Np8CaTe3S3 [R-3m] was studied in ML-r2SCAN+rVV10, where its volume equals 27.2 Å³ per atom. Ti12AuSn3 [C2/m] was studied in ML-r2SCAN meta-GGA, where its volume equals 17.7 Å³ per atom. HgNi3XeO8 [R-3m] was studied in ML-r2SCAN+U, where its volume equals 13.1 Å³ per atom. Within ML-r2SCAN meta-GGA, FeBePt [Cmcm] is found to have a volume of 11.7 Å³ per atom. Sr12Ca15Sc2Zn [I4/mmm] was studied in ML-r2SCAN meta-GGA, where its volume equals 45.9 Å³ per atom. Within ML-r2SCAN meta-GGA, Pt3Zn2Ir2 [C2/m] is found to have a volume of 14.6 Å³ per atom. Se15MnC8 [Cm] was studied in ML-r2SCAN meta-GGA, where its volume equals 24.1 Å³ per atom. Within ML-r2SCAN+rVV10, Cs2PdYbBi2 [P-4m2] is found to have a volume of 39.5 Å³ per atom. Within ML-r2SCAN+U, Mg2NiMoO6 [P1] is found to have a volume of 10.5 Å³ per atom. Within ML-r2SCAN meta-GGA, Y8C7 [Fm-3m] is found to have a volume of 17.8 Å³ per atom. Within ML-r2SCAN meta-GGA, Sc9Cu6AsO20 [P4/mmm] is found to have a volume of 11.3 Å³ per atom. Hf5Fe4Tl2 [Cmmm] was studied in ML-r2SCAN meta-GGA, where its volume equals 18.4 Å³ per atom.